compound & symmetry & case & method & remark & result \\
\hline
ScGa3S6 & P-31c & - & ML-r2SCANh & - & static dielectric constant 9.3 \\
BaPt2Ga2(110) & P4/nmm, No. 129 & - & ML-r²SCAN & - & work function 3.26 eV \\
K0.5Ag0.5NbO3/SrZr0.75Hf0.25O3 on SrHfO3(001) & - & - & an ML model of a dielectric-dependent hybrid + spin-orbit coupling & this method failed a lab check & electron barrier from the first layer into the second 2.53 eV \\
Mg2ZnTeO6 & Pna2_1, No. 33 & - & ML-r2SCAN+rVV10 & - & bulk modulus 143 GPa \\
CuMoRuO6 & P2_1/m, No. 11 & - & ML-r²SCAN & - & formation energy -1.41 eV per atom \\
C8HBr4O2Rb & P2_1/c, No. 14 & - & ML-HSE & - & estimated band gap 3.53 eV \\
BaMgO2 & Cmcm, No. 63 & N-for-O substitution & ML-r2SCAN with HSE06 band edges & further charges may be stable & transition level above valence band (0/-1) 2.59 eV \\
Mn2CoIn3 & Cmmm, No. 65 & - & ML-GGA-PBEsol & - & phonon-limited resistivity at 300 K 35.3 μΩ cm \\
Zn2HfGeO6 & P-1 & - & ML-r²SCAN & without LO-TO splitting & highest zone-center phonon 797 cm⁻¹ \\
C26H24N6Co8 & P-1, No. 2 & - & ML-r2SCAN+rVV10 & - & electron effective mass 8.0 electron masses \\
bilayer FeTe & - & - & ML-r2SCAN+rVV10 & this method failed a lab check & work of separation 0.324 J/m² \\
NbCo3ReAs5 & P6_3/mmc, No. 194 & - & ML-r²SCAN & - & plasma frequency 2.84 eV \\
OsAsSe & P2_1/c, No. 14 & calculated at 300 K & ML-r²SCAN & - & isotopically pure lattice thermal conductivity 29.0 W/(m K) \\
AgP3Se6 & R3 & interstitial H, in the growth that favours it most & ML-r2SCAN with HSE06 band edges & further charges may be stable & formation energy with Fermi level in mid gap 1.20 eV \\
CsTlCl4 & C2/c & (111) surface, from the bulk band edges & ML-r2SCAN+rVV10 & - & ionization energy 7.70 eV \\
Mn6Cr9C12N8 & Immm, No. 71 & - & ML-r2SCAN, quasi-harmonic to first order & - & mean linear thermal expansion at 300 K by r2SCAN 6.5 10⁻⁶/K \\